Properties predicted by machine learning (not calculations).

ML-r2SCAN run on Ti3SiC2/Ge(110) Schottky junction finished: interface energy per unit area = -0.63 J/m²
ML-r²SCAN+rVV10 with HSE06 band edges run on Ti2O3(0001)/Y2SiO5(10-1) (remark: this method failed a lab check) finished: Schottky barrier height for electrons = 1.66 eV
ML-r²SCAN+rVV10 run on MgIn2S4(100)/Lu2Si2O7(110) stack (remark: this method failed a lab check) finished: work of separation = 0.70 J/m²
an ML model of the study of adsorption in HSE06 (starting from r²SCAN's structures) run on PtSb3Ga8 (110) surface (Pm-3m) finished: adsorption energy E_ads of CO calculated with the HSE06 hybrid functional = -0.47 eV